Machine-learning estimates, not calculations

- film of IrGe (011) [Pnma] on tungsten carbide (101̄0) [P6̄m2]: ML-estimated r2SCAN+rVV10 work of separation 2.8 J/m²
- P-3m1 Ag2F(01-11) on I-42d AgGaSe2(101): ML-estimated r2SCAN+rVV10 (remark: this method failed a lab check: work of separation) work of separation 1 J/m²
- film of TbHg (100) [Pm3̄m] on sodium hydride (100) [Fm3̄m]: ML-estimated r2SCAN+rVV10 (remark: this method failed a lab check: work of separation) work of separation 0.8 J/m²
- film of TmAu (111) [Pm3̄m] on vanadium nitride (100) [Fm3̄m]: ML-estimated r2SCAN+rVV10 work of separation 2 J/m²
- P-6m2 MoC(10-10) on F-43m HfPdSn(100): ML-estimated r2SCAN+rVV10 (remark: this method failed a lab check: work of separation) work of separation 3.3 J/m²
- film of antimony (0001) [R3̄m] on cobalt (0001) [P6₃/mmc]: ML-estimated r2SCAN+rVV10 work of separation 1.6 J/m²
- film of ruthenium monosilicide (100) [P2₁3] on aluminum phosphide (100) [F4̄3m]: ML-estimated r2SCAN+rVV10 work of separation 2.7 J/m²
- Pm-3n Nb3Te(110) on F-43m YPtSb(110): ML-estimated r2SCAN+rVV10 (remark: this method failed a lab check: work of separation) work of separation 2.9 J/m²
- tungsten trioxide (1̄01) covered by nickel (111): ML-estimated r2SCAN+rVV10 (remark: this method failed a lab check: a work of adhesion's change between two substrates) work of separation 1 J/m²
- film of nickel titanate (101̄1) [R3̄] on magnesium tungstate (010) [P2/c]: ML-estimated r2SCAN+rVV10 work of separation 0.9 J/m²
- film of Cu₆Sn₅ (100) [C2/c] on niobium ditelluride (201̄) [C2/m]: ML-estimated r2SCAN+rVV10 work of separation 0.7 J/m²
- film of tungsten carbide (101̄1) [P6̄m2] on titanium hydride (101) [I4/mmm]: ML-estimated r2SCAN+rVV10 work of separation 3.7 J/m²